Estimates, from a fitted model

For each compound: ML-estimated atomic volume [Å³]; ML-estimated Young modulus [GPa]; ML-estimated temperature of fusion [K]
Rb2Ni(H2P2O7)2·2H2O, 11.96 44.2 810
La3NaGeSe7, 25.9 66 1426
lutetium gold telluride Lu7Au2Te2, 25.9 93 1816
K2Be2Ge6O15, 13.35 99 1423
BClEu2N2 (P21/m, #11), 19.50 71 1500
titanium aluminum ruthenium oxide Ti3Al2RuO, 13.75 239 1880
Te8H11F2IN, 19.11 16.7 488
Ag2Sb12S8I12O17, 24.8 27.0 709
V6ZnH18N2Cl2O2, 9.92 52 760
lead palladium oxide Pb0.94Pd0.06O, 19.21 43.1 1057
Tb3AgH5N4O6, 10.91 79 957
K2Fe3S16H4P4, 20.9 31.6 776
Ho3AlS6, 22.2 88 1718
KC3S3O4, 18.13 15.1 411
As5H2O7Ta, 15.50 43.2 782
Cd2O7Rh0.12Ru1.88, 11.84 160 1422
SmGeIr, 19.25 148 1948
LiScC4O10 (P6222, #180), 13.41 59 935
CsDyH2Pb2SO9, 14.80 53 1092
Na2SrSe2O8, 14.13 57 1042
ScSiPt (Pnma, #62), 16.30 173 1985
cadmium copper sulfide CdCuS2, 20.7 54 1170
P21/c Ca3AlPH8I3, 20.1 24.6 737
rubidium hafnium cadmium iodide RbHfCdI7, 41.2 15.4 784
SrLiPrTe6Fe2, 27.6 47.2 1224
Sr3BiNb2O9, 14.23 146 1870
K3Ta5N3Cl9O14, 19.30 36.6 812
BaTi2H2O6, 11.39 109 1191
LiBr0.84I0.16, 22.3 35.9 781
lithium lanthanum ruthenium oxide Li2LaRu2O7, 11.04 151 1446
barium erbium tin oxide Ba2ErSnO6, 15.00 208 2437
lanthanum indium cobalt selenide La3InCoSe7, 25.9 61 1493